compound; space group; case; theory; result
Sc8Ti3O4N; R-3m; -; ML-r²SCAN; second-order elastic constant C11 243 GPa
La₄W₃IrCa₂; P4̄m2; -; ML-r²SCAN; perceptual lightness L* 77.1
Mn₉Zr₂Sc; C2; -; ML-r²SCAN; cohesive energy E_c 3.79 eV/atom
LaRb₂I₅; Pnma; -; ML-r2SCAN+rVV10 shifted to the HSE06 gap; long-wavelength limit of the optical refractive index n_∞ 1.96
europium oxychloride (EuOCl); P4/nmm; -; ML-r2SCAN+rVV10; F_vib including zero-point energy at 298 K -1 meV per atom
Y₂O₄; Immm; -; ML-r²SCAN; second-order elastic constant C11 245 GPa
Sr2NbMoO6; P21/c; -; ML-r2SCAN+U; estimated band gap volume deformation potential 2.85 eV
HgZn₈MgO₁₀; P1; evaluated at temperature T = 300 K; ML-r²SCAN; heat-capacity-weighted anharmonic phonon linewidth as a percentage of frequency 1.47